Throughout this document, values are a machine-learned model's estimates of what the named functional would produce, not calculations or measurements. Some random noise has been added.

What does ML-HSE give for the E_bind (neutral defects, isolated defects minus complex) of Fe(Be)-Se(O) in wurtzite beryllium oxide? about 1.37 eV.
Evaluating the pairing energy (isolated neutral defects minus neutral pair, positive if bound) for Fe on the W sublattice directly beside the Sc_W substitutional defect in 1L WSe₂ with ML-HSE gives 1.2 eV.
What does ML-HSE give for the Eb (> 0 is attractive) for neutral defects of a C–Cl defect pair (C_O–Cl_O) in rhombohedral perovskite lanthanum aluminium oxide? 3.55 eV.
Density functional theory with ML-HSE puts the pair dissociation energy (energy needed to split the neutral pair into isolated neutral defects) for one Cu atom adsorbed on the sheet and an adsorbed Pd atom side by side in 1L MoSe₂ at 1.4 eV.
With ML-HSE, the association energy (energy released on pairing, with all species neutral) for a single Sc adatom adjacent to a single Zn atom replacing W in 1L WS₂ is 4.9 eV.
The ML-HSE prediction for the complex binding energy (neutral pair from neutral constituents, energy released on pairing) of the Sc-Te pair (Sc_i–Te_O) in tetragonal strontium titanate is 1.05 eV.
The ML-HSE value of the complex binding energy (neutral pair from neutral constituents, positive = bound) for N incorporated on the O sublattice adjacent to an interstitial Au atom in rutile (O₂Ti) is 1.2 eV.
Here the binding energy E_b for neutral pair from neutral constituents (energy released on pairing) for interstitial Nb next to interstitial W in zinc-blende GaSb (F-43m) is given by ML-HSE as about 1.5 eV.
The ML-HSE association energy (positive means attraction) for neutral defects for sulfur at the arsenic position next to an interstitial copper atom (S(As)–Cu(i)) in AlAs (aluminum arsenide) is about 0.26 eV.
For the Sb-Ti pair (Sb_{O}–Ti_{i}) in ceria (ceric oxide), the association energy for neutral defects (> 0 is attractive) expected from ML-HSE is about 2.1 eV.
Here the binding energy (isolated defects minus complex) for neutral defects for the Cr$_{Zn}$-Mo$_{i}$ complex in zinc telluride ZnTe is given by ML-HSE as about 2.14 eV.
Applied to a defect pair of nickel at the titanium position and a vacancy on the oxygen sublattice (Ni(Ti)–V(O)) in rutile TiO2 (P42/mnm), ML-HSE gives the binding energy (positive if they attract) (between neutral defects) as about 3.23 eV.
For a complex of an empty Te lattice site and Re at a site normally held by Te at nearest-neighbour separation in 1L MoTe₂, we find the ML-HSE pair dissociation energy (energy needed to split the neutral pair into isolated neutral defects) to be 0.2 eV.
For a vacancy of Si next to Pt on N's site in Si2N2O (Cmc21), we find the ML-HSE association energy (energy cost of separating the pair) for neutral defects to be 6.5 eV.
Evaluating the pair binding energy (positive means attraction) for neutral defects for the complex formed by interstitial F and As at the Zn position in OZn with ML-HSE gives 3.0 eV.
